# Machine-learning estimates for known or invented materials (not calculations)

We ran ML-r2SCAN meta-GGA on amorphous Al51P43Sr6 oxide (remark: a learned potential made the glass) and found that its estimated gap with tail states is 4.56 eV.

We ran ML-r2SCAN+rVV10 with HSE06 band edges on the monolayer MoSi2N4/Ag(100) interface (remark: this method failed a lab check) and found that its electron barrier is 0.09 eV.

We ran ML-r2SCAN+rVV10 on CaLa2Te4 [Cmcm] and found that its hole mass is 0.90 m_e.

We ran an ML model of a dielectric-dependent hybrid + SOC on the junction between β-Al0.25In0.25Ga1.5O3 and β-(AlxGa1−x)2O3 (x = 0.625), strained to β-In0.25Ga1.75O3 (010) (remark: this method failed a lab check) and found that its hole barrier from the first layer into the second is 0.07 eV.

When Gd3BiO6 [C2/m] is calculated with ML-r2SCAN and HSE06, the static dielectric constant is 34.2.

When the (100) surface of ZnGa6GeSb2Te5 [I-4] is calculated with ML-r2SCAN meta-GGA, the surface energy is 0.51 J/m2.

When the Lu/H-terminated diamond(110) metal-semiconductor junction is calculated with ML-r2SCAN with HSE06 band edges (remark: this method failed a lab check), the electron barrier is 4.43 eV.

We ran ML-r2SCAN+rVV10 on amorphous B58Si42 at 2.318 g/cm³ (remark: a learned potential made the glass) and found that its formation energy is 0.30 eV/atom.

When the (103) surface of Sm2Zn5Al9 [I4/mmm] is calculated with ML-r2SCAN meta-GGA, the surface energy is 1.01 J/m2.

When the junction between β-Ga2O3 and β-AlGaO3, strained to β-Al1.25Ga0.75O3 (001) is calculated with an ML model of a dielectric-dependent hybrid + SOC (remark: this method failed a lab check), the hole barrier from the first layer into the second is 0.11 eV.

When orthorhombic P(010) covered by orthorhombic KAs(001) is calculated with ML-r2SCAN+rVV10 with HSE06 band edges, the valence offset (film less substrate) is 0.02 eV.

When (TeO2)0.758(Ta2O5)0.242 glass is calculated with ML-r2SCAN+rVV10 (remark: a learned potential made the glass), the formation energy is -1.91 eV/atom.

When Sc2Hf4C7(110) [I4/mmm] is calculated with ML-r2SCAN meta-GGA, the work function is 3.91 eV.

We ran ML-r2SCAN meta-GGA on Zr4IrCu(211) [I422] and found that its adsorption energy of H by r2SCAN is -1.17 eV.

When Al(111) in contact with ZrO2(110) (polar orthorhombic hafnia type) is calculated with ML-r2SCAN+rVV10 with HSE06 band edges, the electron barrier is 1.32 eV.

When Cr2CuAs2 [P4/nmm] is calculated with ML-r2SCAN+rVV10, the estimated band gap is 0.00 eV.

When bilayer GeBi2Te4 is calculated with ML-r2SCAN+rVV10 (remark: this method failed a lab check), the work of separation is 0.314 J/m².

We ran ML-r2SCAN meta-GGA on CoNiSi2 [Pmn2_1] and found that its formation energy is -0.44 eV/atom.

When the Ti5Si3/diamond(001) metal-semiconductor junction is calculated with ML-r2SCAN with HSE06 band edges (remark: this method failed a lab check), the electron barrier is 3.83 eV.

When the (010) surface of Co5Cu3IrPt3 [Cm] is calculated with ML-r2SCAN meta-GGA, the work function is 4.91 eV.

We ran ML-r2SCAN+rVV10 on As21Te79 glass (at.%) (remark: a learned potential made the glass) and found that its density is 5.57 g/cm³.

We ran ML-r2SCAN meta-GGA on Mg2Cr3N5 [Cmc2_1] and found that its bulk modulus is 156 GPa.

We ran ML-r2SCAN meta-GGA on Ti3OP [R-3] and found that its bulk modulus is 185 GPa.

We ran ML-r2SCAN meta-GGA on Mo3Al6Si4 [P6_3/mmc] and found that its formation energy is -0.26 eV/atom.